These calculated values have been blurred a little, so none is exact

Crystal & Symmetry & System & Functional & Location of ε(0/-1) above the valence band edge [eV] \\
\hline
α-quartz GeO2 & P3121 & Al-on-Ge substitution and N occupying one O site on neighbouring sites & approximate HSE06 & 2.84 \\